ML-r²SCAN predicts that monoclinic AgMoNi2O6 in C2/m has an electron effective mass of 3.5 electron masses.

ML-r²SCAN+rVV10 gives P-3m1 BaMg2P2(0001) on Fm-3m NaI(100) (remark: this method failed a lab check) a work of separation of 0.43 J/m².

ML-GGA-PBEsol predicts that orthorhombic Ge5Ti6 in Ibam has a shear modulus of 90 GPa.

ML-HSE06 + SOC gives the interface of InxGa1−xAs (x = 0.8125) with CdxMg1−xSe (x = 0.1875), strained to In0.9375Ga0.0625As (001) (remark: this method failed a lab check) an electron barrier from the first layer into the second of 1.08 eV.

ML-r²SCAN gives monoclinic C19Ta14 in C2/m a bulk modulus of 307 GPa.

ML-HSE06 + SOC gives the interface of GaAs0.6875P0.1875Sb0.125 with AlAs1−xPx (x = 0.3125), strained to GaAs (001) (remark: this method failed a lab check) an electron barrier from the first layer into the second of -0.14 eV.

ML-GGA-PBEsol gives Pr2Al16Cu7Sn in P42/mcm a phonon-limited resistivity at 300 K of 13.9 μΩ cm.

ML-r²SCAN, quasi-harmonic to first order gives KAg2TaS4 in Ama2 a mean linear thermal expansion at 300 K by r2SCAN of 22.4 10⁻⁶/K.

ML-r²SCAN+rVV10 on a learned potential's paths predicts that Mg migration by the vacancy mechanism in Mg8S7Se in F-43m (charge: 2, path: the easiest) has a migration barrier of 0.85 eV.

ML-r²SCAN gives cubic PSY in P2_13 a bulk modulus of 76 GPa.

ML-r²SCAN gives the (100) surface of NaAgPbF6 in P42nm (from the bulk band edges) an ionization energy of 7.40 eV.

ML-HSE06 + SOC predicts that the interface of InAs with AlAs1−xPx (x = 0.0625), strained to GaAs (001) (remark: this method failed a lab check) has a hole barrier from the first layer into the second of 0.91 eV.

ML-HSE06+D3 predicts that rhombohedral AsSb3Si6 in R3m has a predicted band gap of 0.50 eV.

ML-HSE gives F incorporated on the S sublattice in cubic BeS in F-43m (remark: further charges may be stable) a transition level above valence band (+1/0) of 3.55 eV.

an ML model of a dielectric-dependent hybrid + SOC gives the interface of KNbO3 with YxBi1−xGaO3 (x = 0.5), strained to SrSnO3 (001) (remark: this method failed a lab check) an electron barrier from the first layer into the second of 1.87 eV.

ML-r²SCAN+rVV10 with HSE06 band edges predicts that Pm-3m LuMg(110) on Pnma TmGaO3(100) (remark: this method failed a lab check; 4f levels left out) has an electron barrier of 1.18 eV.

ML-r²SCAN+rVV10 predicts that tetragonal In2SSi in I-42d (remark: without LO-TO splitting) has a highest zone-center phonon of 366 cm⁻¹.

an ML model of a dielectric-dependent hybrid + SOC gives the interface of SrSnxTi1−xO3 (x = 0.5) with BaxCa1−xTiO3 (x = 0.5), strained to PrScO3 (001) (remark: this method failed a lab check) an electron barrier from the first layer into the second of -1.25 eV.

ML-HSE predicts that B incorporated on the Si sublattice in monoclinic Ca2GeN4Si in Cc (remark: further charges may be stable) has a transition level above valence band (0/-1) of 0.94 eV.

ML-HSE predicts that monoclinic Cs4As2N6·4H2O in P2_1/c has a predicted band gap of 5.01 eV.

ML-r²SCAN+rVV10 gives HfNiTe7W4 in I-4m2 an electron effective mass of 1.20 electron masses.

ML-r²SCAN gives rhombohedral GaIn2MgPd4 in R-3m a formation energy of -0.62 eV per atom.

ML-r²SCAN predicts that orthorhombic Er3Ga4Ni4 in Immm has a phonon-limited resistivity at 300 K of 39.1 μΩ cm.

ML-HSE gives a (21-30)-oriented hexagonal CaMgOS surface in P6_3mc (from the bulk band edges) an ionization energy of 5.66 eV.

ML-r²SCAN+rVV10 gives CdAlAsO in R-3m a formation energy of -1.26 eV per atom.

ML-r²SCAN and PBEsol gives orthorhombic CuGd2NaS4 in Cmcm a static dielectric constant of 17.1.

ML-HSE06 on a learned potential's paths predicts that O migration by the interstitial mechanism in Zr2NbO2N3 in Cmc21 (path: the easiest) has a migration barrier of 1.21 eV.

ML-r²SCAN+rVV10 gives monoclinic CrO6Pu in C2 an electron effective mass of 8.3 electron masses.

ML-r²SCAN predicts that a (111)-oriented tetragonal C2LuNi surface in P4/nmm has a work function of 3.47 eV.

an ML model of a dielectric-dependent hybrid + SOC predicts that the interface of β-Al0.75In0.5Ga0.75O3 with β-(InxGa1−x)2O3 (x = 0.25), strained to β-In0.5Ga1.5O3 (010) (remark: this method failed a lab check) has an electron barrier from the first layer into the second of -0.44 eV.

ML-r²SCAN predicts that the (221) surface of Fe4Co3 in P-1 has a surface energy of 2.66 J/m².

ML-r²SCAN gives a crystalline In3Y gate electrode on a-HfO2, with 4.5 interfacial O atoms per nm² (remark: a learned potential made the glass) a unrelaxed work of separation of 3.39 J/m².